Q: What does ML-r2SCAN give for amorphous Mg41Ni31Si28 oxide (remark: a learned potential made the glass)?
A: The zero-frequency dielectric constant is 8.8.